Estimates, from a fitted model

The ML-estimated electrical resistivity of the erbium scandium boride Er0.25Sc0.75B5.9 takes the value 29 μΩ cm.